Approximate values from a learned model for real and hypothetical materials.

Crystal  Space group  System  Functional  Remark  Result
Ga-doped Rh at 550 K  -  -  ML-r²SCAN  -  free energy of segregation to grain boundaries -0.33 eV
ZrPCl₃ in bilayer form  -  -  ML-r²SCAN+rVV10  this method failed a lab check  work of separation 0.185 J/m²
monoclinic Bi2 Cs3 O12 V3  C2/c, #15  (131) surface plane  ML-r²SCAN  -  surface energy 0.32 J/m²
Na3SbSe4  I-43m  -  ML-r²SCAN  -  energy of formation -0.88 eV per atom